Surrogate-model predictions for materials that may not exist (not calculations):

According to an ML model of a dielectric-dependent hybrid + SOC, the junction between AgNb$_{0.75}$Sb$_{0.25}$O$_3$ and SrSnO$_3$ (substrate: AgNbO$_3$(001)) (remark: this method failed a lab check) has a valence-band offset (AgNb$_{0.75}$Sb$_{0.25}$O$_3$ minus SrSnO$_3$) of 1.26 eV.
According to an ML model of a dielectric-dependent hybrid + SOC, SrTiO3/PbTi0.5Ge0.5O3 on KTaO3(001) (remark: this method failed a lab check) has a valence-band offset (SrTiO$_3$ minus PbTi$_{0.5}$Ge$_{0.5}$O$_3$) of -0.75 eV.